formula & space group & method & stiffness coefficient c$_{12}$ [GPa] \\
\hline
ScO$_{2}$H & Pnma & ML-r²SCAN+U & 68 \\
Al$_{3}$CuPt & C2/c & ML-r²SCAN & 98 \\
CoInS$_{3}$ & Pnma & ML-r²SCAN & 34 \\
Ga$_{4}$Sr$_{5}$Se$_{4}$S$_{7}$ & Imm2 & ML-r²SCAN+rVV10 & 26 \\
BiSb$_{3}$Te$_{8}$ & Imma & ML-r²SCAN & 22 \\
Os$_{2}$YbSi$_{2}$ & I4/mmm & ML-r²SCAN & 124 \\
TlSnLa & P$\bar{6}$2m & ML-r²SCAN & 36 \\
HfAuSr$_{2}$C & P2$_{1}$/m & ML-r²SCAN & 30 \\
Rh$_{9}$Ga$_{4}$ZnV$_{2}$ & P1 & ML-r²SCAN & 164 \\
Rh5In4Sn & P4/mmm & ML-r²SCAN & 131 \\
Co5Al & P63/mmc & ML-r²SCAN & 153 \\
Zn$_{2}$Cu$_{4}$TiMg & P4/mmm & ML-r²SCAN & 27 \\
Zr3Al7H4CClO16 & P-43n & ML-r²SCAN & 89 \\
ordered MgAs$_{0.5}$P$_{0.5}$Pd & R3m & ML-r²SCAN & 81 \\
AuAgPt$_{2}$Ca$_{4}$ & R$\bar{3}$m & ML-r²SCAN & 46 \\
In$_{3}$Zn$_{3}$Ag$_{2}$ & R32 & ML-r²SCAN & 52 \\
CdP2O6 & P-31m & ML-r²SCAN & 156 \\
LaSc2(NbO4)3 & C2 & ML-r²SCAN+U & 113 \\
ScGaFe$_{3}$S$_{2}$ & R$\bar{3}$m & ML-r²SCAN & 65 \\
TaHfMg$_{2}$O$_{6}$ & P1 & ML-r²SCAN+U & 131 \\
Al8Fe3Cu2Pt4 & P4mm & ML-r²SCAN & 116 \\
ZnLaCaBa$_{8}$ & Pmmm & ML-r²SCAN & 5 \\
BeGe$_{2}$P$_{2}$ & F222 & ML-r²SCAN+rVV10 & 36 \\
Ca4RuSi & Cm & ML-r²SCAN & 19 \\